Estimates, from a fitted model

ML-estimated Poissons ratio:
CaBAsS5, 0.29
IrTiZrC₃, 0.27
Al6Sb, 0.30
Ag₀.₈₆Ge₀.₁₄, 0.38
NaSr(OH)₃·3H₂O, 0.29
TiHf₄C₀.₉₆O₀.₀₄N₄, 0.24
GaTi6AlH10C10, 0.26
monoclinic NaKP₂O₆ [C2/c], 0.25
Cr₃Ti₂La₃N₂O₁₀, 0.28
GdSeClO₃, 0.31
Sn₂Ce, 0.26
Nb₃Hf₂O₂N₃, 0.27
SbAu, 0.38
ZnNbFe2Sb2, 0.27
Ta₅O₆, 0.30
germanium monoxide, 0.20
Hf₀.₈₅Zr₀.₁₅, 0.29
CuSb₅H₆C₆, 0.28
Na0.3YAg0.7Se2, 0.30
Zr₂Ca₃C₃N₂, 0.24
Mo₂Ta, 0.34
Re₀.₉₄Ni₀.₀₆, 0.29
tetragonal SrY₂B₂O₇ [I4/mmm], 0.30
Sm₀.₉Lu₀.₁PO₄, 0.30